Estimates, from a fitted model

For each compound: ML-estimated Debye temperature θ_D [K]; ML-estimated hardness [HV]; ML-estimated total thermal conductivity [W/(m K)]; ML-estimated volume per atom [Å³/atom]; ML-estimated melting point [kelvin]
GeW3 = 411 1241 32.8 15.20 2570
BaCu₂SnO₂Se₂ = 241 287 1.14 19.94 1260
Ti₄Bi₂Pt = 237 431 2.10 19.93 1554
TlPPb = 125 107 7.5 27.7 734
BaCs₂GeS₄ = 164 143 0.77 32.0 1269
Mo5SiP2 (I4/mcm) = 460 1310 15.2 14.12 2192
Mn₃Bi₁₄ = 109 59 6.2 30.1 576
EuSnS₂Te₂Cu₂ (P3₂21) = 202 225 1.14 25.0 1076
ErGa₉Fe₄Si₆ = 450 796 7.0 14.82 1166
Fe4SiAs12 = 433 824 3.91 16.30 1250
Ti4Cu2S = 393 724 4.22 14.80 1593
SmPb₂B₂ = 227 381 18.7 19.02 1438
Cr₁₇S₁₅ = 367 370 4.05 14.94 1600
GdCu₂Bi₂Se₂O₄ = 232 274 1.34 16.84 1270
Mo₀.₇₆₈Ti₀.₀₃₂Co₁.₈₆C₀.₁₄ = 471 983 7.8 11.68 1625
EuCu₂Si₀.₄Ge₁.₆ = 279 432 26.5 17.49 1359